{"compound": "Li4Fe3Cr3P2O16", "space_group": "Cm, No. 8", "method": "ML-r²SCAN+U", "G [GPa]": 71}